ML estimates for materials that may not exist (not first-principles results).

ZnGa2Se3S [P1]; ML-r2SCAN+rVV10 shifted to the HSE06 gap; refractive index at long wavelengths: 2.5
Bi2BeO4 [I4_1/amd, #141]; ML-r2SCAN shifted to the HSE06 gap; refractive index at long wavelengths: 2.3
KNaLaYSe4 [Cmc2_1, #36]; ML-r2SCAN+rVV10 shifted to the HSE06 gap; refractive index at long wavelengths: 2.3
LiNi2IO6 [R3, #146]; ML-r2SCAN+U shifted to the HSE06 gap; refractive index at long wavelengths: 2.0
RbAuI2 [R-3m, #166]; ML-r2SCAN shifted to the HSE06 gap + spin-orbit coupling; refractive index at long wavelengths: 1.7
CuMgScS3 [P2_1/m, #11]; ML-r2SCAN shifted to the HSE06 gap; refractive index at long wavelengths: 2.6
MgMn4Co8Si2O24 [F-43m, #216]; ML-r2SCAN+U shifted to the HSE06 gap; refractive index at long wavelengths: 2.4
Pm6Y2CdPdO15 [Pmc2_1, #26]; ML-r2SCAN shifted to the HSE06 gap; refractive index at long wavelengths: 2.1
GaIn4Sb5 [Imm2, #44]; ML-r2SCAN+rVV10 shifted to the HSE06 gap; refractive index at long wavelengths: 3.9
Rb2GdScTe4 [P-3m1]; ML-r2SCAN+rVV10 shifted to the HSE06 gap; refractive index at long wavelengths: 2.6
Zr26TiO54 [Fm-3m]; ML-r2SCAN shifted to the HSE06 gap; refractive index at long wavelengths: 2.2
ErMoO4Br [P-1]; ML-r2SCAN shifted to the HSE06 gap; refractive index at long wavelengths: 2.0